The H_i defect in Sr3WO6 in R-3 was studied in ML-r2SCAN with HSE06 band edges (remark: further charges may be stable), where its transition level above valence band (+1/0) equals 3.66 eV. GdIn3O6 in P-3m1 was studied in ML-r2SCAN meta-GGA, where its electron effective mass equals 0.273 electron masses. the In0.125Al0.3125Ga0.5625P/Al0.5Ga0.5As0.75Sb0.25 heterojunction on a (110) Al0.5Ga0.5As substrate was studied in ML-HSE06 + spin-orbit coupling (remark: this method failed a lab check), where its electron barrier from the first layer into the second equals 0.05 eV. Bi4GeTe6S in P-3m1 (at 300 K) was studied in ML-r2SCAN+rVV10, where its isotopically pure lattice thermal conductivity equals 1.03 W/(m K). Within ML-r2SCAN+rVV10, bilayer TiOBr (remark: this method failed a lab check) is found to have a work of separation of 0.232 J/m². Within ML-r2SCAN+rVV10 with HSE06 band edges, tetragonal Ni3P(101) on rhombohedral RbLuO2(10-14), fit 2 (remark: this method failed a lab check) is found to have an electron barrier of 2.22 eV. Within ML-r2SCAN meta-GGA, amorphous SiO2/HfO2 with an oxide layer of 75% Ta and 25% Gd (remark: a learned potential made the glass; this method failed a lab check; the HfO2 is largely crystalline) is found to have a threshold shift of -0.173 V. Within ML-r2SCAN+rVV10, Li4HfMg6Zr2N2 in P-1 is found to have a formation energy of -0.48 eV per atom. Y5Ru2Te2 in Cmcm was studied in ML-HSE06 hybrid DFT, where its predicted band gap equals 0.00 eV. Sr3CaP8Pd8O36 in Cm was studied in ML-r2SCAN+U, where its predicted band gap equals 0.47 eV. Within ML-HSE06 + spin-orbit coupling, In0.75Ga0.25As0.875P0.125/InAs0.25P0.75 on GaAs(110) (remark: this method failed a lab check) is found to have a hole barrier from the first layer into the second of 0.29 eV. Within ML-r2SCAN meta-GGA, Ca3W3Cu2 in R32 is found to have a plasma frequency of 2.69 eV. Within ML-HSE06 hybrid DFT, the Se_O defect in SrCa5O6 in C2/m (remark: further charges may be stable) is found to have a transition level above valence band (0/-1) of 5.44 eV. the interface between Lu and 4H-SiC(0001) was studied in ML-r2SCAN meta-GGA, where its interface energy equals 0.42 J/m². InFeGeO5 in Pnma was studied in ML-HSE06 hybrid DFT, where its predicted band gap equals 3.60 eV. Within ML-r2SCAN+rVV10, 1L Bi2Se3 supported on Ag(110) is found to have a unrelaxed work of separation of 0.84 J/m². CaRhSb in R-3 was studied in ML-r2SCAN meta-GGA, where its plasma frequency equals 2.32 eV. Na0.5Ag0.5TaO3/CaTiO3 on SrTiO3(001) was studied in an ML model of a dielectric-dependent hybrid + spin-orbit coupling (remark: this method failed a lab check), where its electron barrier from the first layer into the second equals -0.10 eV. NbCu3Pt2Se7 in P2_1/m was studied in ML-r2SCAN+rVV10, where its formation energy equals -0.44 eV per atom. the interface between largely disordered NiTl and ZrO2 was studied in ML-r2SCAN meta-GGA (remark: a learned potential made the glass), where its unrelaxed work of separation equals 0.49 J/m². orthorhombic RuB2 was studied in ML-r2SCAN meta-GGA, where its mean linear thermal expansion at 300 K equals 4.9 ppm/K. 1L SnSe supported on Pd(111) was studied in ML-r2SCAN+rVV10 with HSE06 band edges (remark: this method failed a lab check), where its electron barrier equals 0.71 eV. cubic GaAs(110) covered by cubic Co3O4(111) was studied in ML-r2SCAN+rVV10 (remark: this method failed a lab check), where its work of separation equals 1.49 J/m². amorphous Zr44Ta30Ti26 oxide was studied in ML-r2SCAN+rVV10 (remark: a learned potential made the glass), where its density equals 5.97 g/cm³.